Estimated by a model fitted to DFT

## TiO2 (110) (P4_2/mnm)/MnTe (10-10) (P6_3/mmc)
ML-estimated r2SCAN+rVV10 results
interfacial work of separation: 0.73 J/m^2

## InGaN2 (010) (Pmc2_1) [wurtzite (10-10)]/CuAlO2 (11-20) (R-3m)
ML-estimated r2SCAN+rVV10 results
interfacial work of separation: 1.42 J/m^2